compound, space group, theory, heat of formation [eV atom⁻¹]
Al₇Sc₇Ta₂, No. 42, ML-DFT (r2SCAN), -0.36
BaPt₂Si₂, No. 12, ML-DFT (r2SCAN), -0.93